ML estimates (not simulated directly).

ML-r2SCAN+U run on Sr6Mn2InGa2RhO18 (Amm2) finished: maximum plasma energy ħω_p = 1.34 eV